Machine-learning estimates for known or invented materials:

We ran ML-r²SCAN on Nb3Fe4 [R-3] and found that its elastic modulus is 165 GPa. We ran ML-r2SCAN+U on NiVF5 [P42/mnm] and found that its energy of the lowest non-ferromagnetic order relative to the ferromagnetic state is -15 meV per magnetic atom. We ran ML-r2SCAN+rVV10 on Ca3(BO3)As [P6_3/mmc] and found that its cohesive energy is 5.75 eV/atom. We ran ML-r²SCAN on Ca2Ag3Bi10Pd30 [Cmmm] and found that its density of electronic states at εF is 0.356 per eV per atom.